Machine-learning estimates, not calculations

surrogate r2SCAN gives B_int^+1 in quartz-type GeO2 a migration enthalpy of 1.28 eV.

ML-estimated HSE06 gives vacancy-assisted Sr on In sites (with V_In) carrying total charge -4 in In2O3 (bixbyite) a hopping barrier for long-range diffusion of 2.36 eV.

ML-predicted r2SCAN gives Pd(i) in charge state +2 in WSe2 (space group P63/mmc) (bulk 2H) a migration enthalpy of 0.96 eV.

ML-predicted r2SCAN gives La substituting Co and migrating via a Co vacancy in fluorite-type CoSi2 a migration enthalpy of 2.93 eV.